Estimates, from a fitted model

# ML-estimated thermal conductivity k [W/(m K)]; ML-estimated enthalpy of formation ΔH_f [eV/atom]
Er2CdBi2S7 is 0.68 -1.16
ZnGeSb2 (space group I-42d, No. 122) is 7.1 -0.08
In0.7Tm0.3BO3 is 4.6 -2.64
MoPb5Se8 is 0.52 -0.43
KTaSe2 is 3.2 -1.11
HfSe is 6.5 -1.28
Na15Mn2I3Cl16 is 1.0 -1.89
ZrCoP is 10 -1.19